These calculated values have been blurred a little, so none is exact.

Approximate r2SCAN+rVV10 with HSE06 band edges | the L10 MnPt (001)/tetragonal LaCuOS (001) contact (remark: this method failed a lab check: a barrier's change between two metals on one substrate) | electron injection barrier | about 2.4 eV
In approximate HSE06, the metastable (3+/4+) transition level above the valence band associated with the complex formed by C on the Ga site and P on the N site in wurtzite gallium(III) nitride (remark: C_Ga–P_N can rearrange into a lower defect) is about 0.29 eV.
For the energy barrier for migration within the (0 0 1) plane of Ca hopping between interstitial positions in aluminum nitride (AlN) (No. 186, wurtzite, charge state +2), approximate r²SCAN yields about 0.6 eV.
If you need the barrier height for electrons going from WSSe to Mo0.5W0.5Te2 for Mo0.5W0.5Te2 on WSSe, approximate r2SCAN+rVV10 with HSE06 band edges gives about -0.6 eV.
The approximate r²SCAN functional places the E_seg (from bulk Ge) for O as an interstitial at the interface of Si0.5Ge0.5 on Ge(001) (0.78×10¹⁴ per cm²) (remark: the alloy is an ordered stand-in) at about -1.85 eV.
The approximate r²SCAN functional places the energy to transfer the dopant from the Al0.25Ga0.75N interior to the interface for Ge replacing Al or Ga at the interface of Al0.25Ga0.75N grown on GaN(0001) (2.85×10¹⁴ cm⁻²) at 0.02 eV.
Q: What is the approximate r2SCAN (Ansatz, on a learned potential's structure, mesh ang: 32) segregation energy per defect for the second configuration of the Σ9(114) grain boundary in tungsten with chlorine substituted at the large-volume site? A: about -2.47 eV.
Applied to the complex formed by Al on the Zr site and Si on the Hf site in HZO (HfZrO4) (No. 7, ordered alloy), approximate HSE06 gives the binding energy of the complex (neutral pair from neutral constituents, positive = bound) as 0.15 eV.
With approximate r²SCAN, the unrelaxed W_ad for largely disordered Tl3Mo in contact with a-Al2O3 (remark: a learned potential made the glass) is about 0.6 J m-2.
With exchange and correlation described by approximate r2SCAN (VASP, relaxed), the E_seg relative to the bulk for S for Ge in plane 1 (site 4, with 2 Ti, 2 Ge and 1 Si as neighbours) at a contact of amorphous Ti0.50(Si,Ge)0.50 on Si0.5Ge0.5, sample 19 is about -2.0 eV.
The table lists the approximate r²SCAN energy barrier for migration within the (0 0 1) plane for B migration by the interstitial mechanism in Si2N2O (Cmc21, orthorhombic, charge -1) as 3.43 eV.
Entry for Sc replacing Al or Ga at the interface of Al0.25Ga0.75N grown on GaN(0001) (2.85×10¹⁴ cm⁻²): approximate HSE06 band offset shift (Al0.25Ga0.75N − GaN) = about 0.0 eV.
If approximate HSE06 is used for the complex formed by Sc on the Al site and a N vacancy in wurtzite aluminum nitride (No. 186), the resulting (+/2+) double donor level below the conduction band is 4.68 eV.
Approximate HSE06 predicts the (+/2+) double donor level above the valence band for the complex formed by F on the O site and Li on the Ga site in monoclinic gallium(III) oxide to be about 0.19 eV.
Approximate r2SCAN with HSE06 band edges electron injection barrier for a Ta/Si (110) Schottky junction: 0.41 eV.
In approximate r2SCAN (VASP, relaxed, force limit: 0.01, spin orbit: False), the electron SBH shift associated with the antimony dopant replacing germanium at site 3 of atomic plane 4 (coordinated by 1 Ge and 3 Si) at the interface between Si0.5Ge0.5 and amorphous Ti0.50(Si,Ge)0.50, sample 4 is about -0.7 eV.
[approximate r2SCAN+rVV10 with HSE06 band edges] The hole injection barrier for I4/mcm TiSb2(112) on P63/mmc BaNiO3(10-10) (remark: this method failed a lab check: a barrier's change between two metals on one substrate) is about 1.86 eV.
